compound, theory, free energy of grain boundary segregation [eV]
Zn in Ir at 450 K, ML-DFT (r2SCAN), -0.33
Mn dissolved in Al at 450 K, ML-DFT (r2SCAN), -0.10
Al in Rh at 650 K, ML-DFT (r2SCAN), -0.17
S dissolved in W at 550 K, ML-DFT (r2SCAN), -2.93
O dissolved in Ru at 750 K, ML-DFT (r2SCAN), -1.43
Hf in Cu at 400 K, ML-DFT (r2SCAN), -0.88
Cl in Al at 650 K, ML-DFT (r2SCAN), -1.41
Sr dissolved in Ir at 750 K, ML-DFT (r2SCAN), -2.27
Y dissolved in Ag at 500 K, ML-DFT (r2SCAN), -0.43
Cr dissolved in Pt at 850 K, ML-DFT (r2SCAN), 0.08
Ir dissolved in Al at 650 K, ML-DFT (r2SCAN), -0.63
Hg in Au at 700 K, ML-DFT (r2SCAN), -0.26
Os dissolved in Au at 500 K, ML-DFT (r2SCAN), -0.10
Ti in Pd at 400 K, ML-DFT (r2SCAN), -0.04
Mn dissolved in Cu at 850 K, ML-DFT (r2SCAN), -0.23